* (001) orthorhombic GeSe surface (space group Pnma), from the bulk band edges: ML-DFT-HSE06 valence band maximum below the vacuum level 5.06 eV
* CaAg/InGaP2(001) Schottky contact: ML-DFT-r2SCAN interfacial energy γ -1.17 J m-2